Machine-learning estimates for possibly hypothetical materials (not simulated directly):

When amorphous nickel-zirconium-tungsten (76 at.% Ni, 13 at.% Zr and 11 at.% W) is calculated with ML-r²SCAN (remark: a learned potential made the glass), the ΔE_form is -0.1 eV atom⁻¹.